However they are worded, all statements below give machine-learned estimates of the named method's results, not calculations or measurements. Some random noise has been added.

Within the estimated HSE06 approximation, the neutral complex binding energy for ZnSe with an extra Cu atom between lattice sites sitting right next to substitutional Bi on the Se site takes the value 1.9 eV.
With exchange and correlation described by estimated HSE06, the neutral-pair binding energy for the nearest-neighbour configuration of interstitial vanadium and the Mn_Zr substitutional defect in monoclinic ZrO2 is 6.33 eV.
The estimated HSE06 data give the pair stabilization energy (energy saved by combining two neutral defects into a neutral complex) for the 1NN complex of one Au atom in an interstitial position with one Ti atom in place of a host Zr atom in HfZrO4 (Pc) as 1.49 eV.
In estimated r2SCAN, the energy of segregation (dopant at the optimal interface site minus dopant in the semiconductor) associated with the Ti (hcp)/Ge(110) heterointerface hosting an extra W atom between lattice sites (remark: an idealized interface) is -3.1 eV.
We report the estimated HSE06 neutral complex binding energy for BN (P63/mmc) containing a vacancy left by a missing B atom and one Sr atom in place of a host B atom as nearest neighbours as 3.6 eV.
